Formula, Space group, System, Method, Remark, Result
Al2 O8 P3(110) surface, "C2/m, #12", -, ML-r2SCAN, -, surface energy γ 0.3 J/m²
Mg1 Ni2(101) surface, "Immm, #71", -, ML-r2SCAN, -, electron work function 4.0 eV
amorphous Al67Si19B14 oxide, -, -, ML-r2SCAN with HSE06's shift, a learned potential made the glass; this method failed a lab check, estimated Tauc-plot optical bandgap 6.1 eV
GaAs0.4375P0.375Sb0.1875/Al heterojunction (substrate: GaAs(110)), -, -, ML-HSE06 with spin–orbit coupling, this method failed a lab check, CBM of Al relative to GaAs0.4375P0.375Sb0.1875 -0.2 eV
amorphous Si67La33 oxynitride with 65% N, -, -, ML-r2SCAN+rVV10, a learned potential made the glass, Young modulus 125 GPa
interface between ScGa and InAs(110), -, -, ML-r2SCAN, -, interfacial energy γ -0.6 J/m²
KNbO3/PbTi0.5Sn0.5O3 heterojunction (substrate: PrScO3(001)), -, -, an ML model of a dielectric-dependent hybrid with spin–orbit coupling, this method failed a lab check, VBM of KNbO3 relative to PbSn0.5Ti0.5O3 -0.6 eV
Lu3Al–HfSiO4 interface, -, -, ML-r2SCAN, a learned potential made the glass, W_sep (unrelaxed) 3.2 J/m²
Au4 Ge3 Sb4 Se4 Si2(210) surface, "Pmn2_1, #31", -, ML-RPBE, -, energy of sulfur adsorption with the revised Perdew–Burke–Ernzerhof (RPBE) functional -0.4 eV
La2O2Te, I4/mmm, "interstitial H, in the growth that favours it most", ML-r2SCAN with HSE06 band edges, further charges may be stable, formation energy with the Fermi level at midgap 1.5 eV
Ba1 O6 Pd1 Te1, "P312, #149", gadolinium substitutional on palladium (Gd_{Pd}), ML-r2SCAN with HSE06 band edges, further charges may be stable; 4f levels left out, (0/-) defect level above the top of the valence band 1.2 eV
Cl5 Fr1 I2, "P-1, #2", -, ML-r2SCAN+rVV10, -, formation energy per atom -0.8 eV atom⁻¹
Mn(AsF6)2 (manganese(II) hexafluoroarsenate), "P-1, #2", (011) surface, ML-r2SCAN+U+rVV10, -, surface energy γ 0.2 J/m²
Nb2 O10 Sr5, "P2_1/m, #11", -, ML-HSE06, -, estimated bandgap energy 4.3 eV
N3 Sb2 Sc3 Sn1, "P2/m, #10", -, ML-PBEsol with spin–orbit coupling, -, electrical resistivity at 300 K 25 μΩ·cm
Al1 As1 La1, "I4_1md, #109", "Al and As on each other's sites, charge: 0", ML-r2SCAN, -, site-exchange energy for two neighboring atoms 1.2 eV
Hf1 N6 Sc5(112) surface, "C2/m, #12", -, an ML model of the study of adsorption in HSE06 (starting from r2SCAN's structures), -, DFT-HSE06 adsorption energy of atomic nitrogen 1.0 eV
As3 Cu2 Gd2 O1(001) surface, "P4/nmm, #129", -, ML-r2SCAN, -, electron work function 5.2 eV
Sc1 Te4 Zr4(100) surface, "I4/m, #87", -, ML-r2SCAN, -, surface energy γ 0.6 J/m²
Al4 Au1 B7 U2, "P6_3/mmc, #194", -, ML-r2SCAN, -, estimated bandgap energy 0.0 eV
F6 Fe5 I1 Mg1 Mn2 O9, "I4mm, #107", -, ML-r2SCAN+U+rVV10, -, effective mass of a hole (m*h) 1.6 m₀
Bi1 Gd1 S3, "R3m, #160", -, "ML-r2SCAN+rVV10, with PBEsol's ε∞", -, static dielectric constant 30
V11 W2(11-20) surface, "R-3m, #166", -, ML-RPBE, -, OOH adsorption energy (RPBE) 1.8 eV
glassy TiTe (atomic ratio Ti:Te = 4:96), -, -, ML-r2SCAN+rVV10, a learned potential made the glass, Young modulus 19 GPa